## Hf2MnSi2 [C2/m], Hf and Mn on each other's sites, charge: 0
ML-DFT (r2SCAN) results
energy required to interchange two atoms on nearby lattice sites: 1.88 eV